Estimated by a model fitted to DFT

Calculations on R-3m PdCoO2(01-12) on Pm-3m TmTl(100) with ML-estimated r²SCAN+rVV10 yield a work of separation of 3.92 J/m².
With ML-estimated r²SCAN+rVV10, we obtain for CaI2(0001) (P-3m1) with a Si3Ge(110) (P-4m2) [diamond structure (100)] overlayer a work of separation of 0.23 J/m².
With ML-estimated r²SCAN+rVV10, we obtain for R-3c IrF3(10-11) on Fm-3m BaTe(100) a work of separation of 1.36 J/m².
Calculations on Sr2TiO4(110) (I4/mmm) with a BiO2(111) (C2/c) overlayer with ML-estimated r²SCAN+rVV10 yield a work of separation of 1.5 J/m².